Estimates from a network trained on simulations for known or invented materials (not first-principles results).

[ML-DFT-r2SCAN] MgZrPtAu in F-43m: cohesive energy per atom with spin-orbit coupling (SOC) = 4.85 eV atom⁻¹
[ML-DFT-r2SCAN] ScPt₂Al in P6₃/mmc: cohesive energy per atom with spin-orbit coupling (SOC) = 5.72 eV atom⁻¹
[ML-DFT-r2SCAN] La₃Hg₃Ru₂Au₂ in Immm: cohesive energy per atom with spin-orbit coupling (SOC) = 3.72 eV atom⁻¹
[ML-DFT-r2SCAN] Tb₂Ni₄SiSb₃ in P-4m2: cohesive energy per atom with spin-orbit coupling (SOC) = 4.54 eV atom⁻¹
[ML-DFT-r2SCAN] Ti2ZrN3 in Immm: cohesive energy per atom with spin-orbit coupling (SOC) = 6.79 eV atom⁻¹
[ML-DFT-r2SCAN] Li2B2Se3S in C2: cohesive energy per atom with spin-orbit coupling (SOC) = 3.92 eV atom⁻¹
[ML-DFT-r2SCAN] RuCrP₂ in Imm2: cohesive energy per atom with spin-orbit coupling (SOC) = 4.65 eV atom⁻¹
[ML-DFT-r2SCAN] Mo₂Rh₅Ir in Ama2: cohesive energy per atom with spin-orbit coupling (SOC) = 5.82 eV atom⁻¹
[ML-DFT-r2SCAN] PrSnB in Cmcm: cohesive energy per atom with spin-orbit coupling (SOC) = 5.04 eV atom⁻¹
[ML-r2SCAN+rVV10] ZrNbSe₂ in P-6m2: cohesive energy per atom with spin-orbit coupling (SOC) = 5.62 eV atom⁻¹
[ML-DFT-r2SCAN] Ag₅Sb₅Te₃Se₂O₃₀ in P-31c: cohesive energy per atom with spin-orbit coupling (SOC) = 3.66 eV atom⁻¹
[ML-DFT-r2SCAN] La10Zn11Cu6Rh22 in Imm2: cohesive energy per atom with spin-orbit coupling (SOC) = 4.48 eV atom⁻¹